Within ML-r²SCAN+rVV10, Mo₂O₁₁Se₂Sr (P-1) is found to have a stiffness coefficient c33 of 71 GPa.
the La-Hf-In compound LaHfIn₆ (P4/mmm) was studied in ML-DFT (r2SCAN), where its stiffness coefficient c33 equals 106 GPa.
the Mo-Rh-Ir compound Mo₂RhIr₅ (Amm2) was studied in ML-DFT (r2SCAN), where its stiffness coefficient c33 equals 614 GPa.
Within ML-DFT (r2SCAN), Nb3Ge2 (P4/mbm) is found to have a stiffness coefficient c33 of 274 GPa.
the Mg-Zn-Au compound MgZn₂₁Au₉ (P2₁) was studied in ML-DFT (r2SCAN), where its stiffness coefficient c33 equals 161 GPa.
Within ML-DFT (r2SCAN), the Ba-Sr-Ca compound Ba₃SrCa₄ (Pmn2₁) is found to have a stiffness coefficient c33 of 22 GPa.
Within ML-DFT (r2SCAN), the Ca-Mg-Zn-Pt compound Ca₂Mg₇Zn₄Pt₂ (C2/m) is found to have a stiffness coefficient c33 of 88 GPa.
Within ML-DFT (r2SCAN), Dy₇Si₂Zn₂ (Imm2) is found to have a stiffness coefficient c33 of 102 GPa.
the La-Rh-Zn-Ga compound La₂Rh₄ZnGa₃ (P-4m2) was studied in ML-DFT (r2SCAN), where its stiffness coefficient c33 equals 165 GPa.
the Mg-Sc-Au compound MgScAu (P6₃/mmc) was studied in ML-DFT (r2SCAN), where its stiffness coefficient c33 equals 120 GPa.
Within ML-r²SCAN+rVV10, Cl₂H₂₃MgMn₁₇N₃O₂ (P1) is found to have a stiffness coefficient c33 of 81 GPa.
CaRu₂O₆ (calcium ruthenium oxide) (Pnma) was studied in ML-r²SCAN+rVV10, where its stiffness coefficient c33 equals 254 GPa.
Within ML-DFT (r2SCAN), GaGe4 (Ccce) is found to have a stiffness coefficient c33 of 117 GPa.
La2Co3CuAs4 (P-4m2) was studied in ML-DFT (r2SCAN), where its stiffness coefficient c33 equals 190 GPa.
Within ML-r²SCAN+rVV10, Cs6OF4 (R-3c) is found to have a stiffness coefficient c33 of 37 GPa.
Within ML-DFT (r2SCAN), the Tm-Ni-Bi compound Tm₂Ni₂Bi (Immm) is found to have a stiffness coefficient c33 of 129 GPa.
the In-Ti-Zn compound InTiZn₆ (P4/mmm) was studied in ML-DFT (r2SCAN), where its stiffness coefficient c33 equals 128 GPa.
BaGe₂O₅ (P4₂2₁2) was studied in ML-DFT (r2SCAN), where its stiffness coefficient c33 equals 181 GPa.
MgMn2(PO4)2F2 (P-1) was studied in ML-r²SCAN+U, where its stiffness coefficient c33 equals 180 GPa.
SrCu₄Sb₂ (strontium copper antimonide) (P4₂/mnm) was studied in ML-DFT (r2SCAN), where its stiffness coefficient c33 equals 143 GPa.
InNiPt₃TiZn₆ (P4/mmm) was studied in ML-DFT (r2SCAN), where its stiffness coefficient c33 equals 174 GPa.
RuRh4Al5 (P4/mmm) was studied in ML-DFT (r2SCAN), where its stiffness coefficient c33 equals 373 GPa.
Within ML-DFT (r2SCAN), the Ba-Mg-Al-Sn compound BaMgAlSn₂ (I-4m2) is found to have a stiffness coefficient c33 of 65 GPa.
UMn2Cu12B3 (P-3) was studied in ML-DFT (r2SCAN), where its stiffness coefficient c33 equals 234 GPa.
the La-Cu compound La₃Cu₅ (Cmcm) was studied in ML-DFT (r2SCAN), where its stiffness coefficient c33 equals 82 GPa.
BaCd3O4 (Pmn21) was studied in ML-DFT (r2SCAN), where its stiffness coefficient c33 equals 106 GPa.
the Rh-Al compound Rh₈Al (I4/mmm) was studied in ML-DFT (r2SCAN), where its stiffness coefficient c33 equals 362 GPa.
Within ML-DFT (r2SCAN), Ca₂O₆SbY (Pc) is found to have a stiffness coefficient c33 of 229 GPa.
the Ba-Rh-Ni compound Ba₂RhNi (R3m) was studied in ML-r²SCAN+rVV10, where its stiffness coefficient c33 equals 26 GPa.
Within ML-DFT (r2SCAN), Be4Ag3Te2Se3S4 (Cm) is found to have a stiffness coefficient c33 of 85 GPa.
Ba₄KNNb₂O₉ (Immm) was studied in ML-DFT (r2SCAN), where its stiffness coefficient c33 equals 145 GPa.
Within ML-DFT (r2SCAN), PrAuPt (P-62m) is found to have a stiffness coefficient c33 of 154 GPa.